Properties predicted by machine learning for real and hypothetical materials:

ML-DFT (r2SCAN) predicts that non-crystalline 62Nb₂O₅-38Al₂O₃ (mol%) (remark: a learned potential made the glass) has a static k value of 16.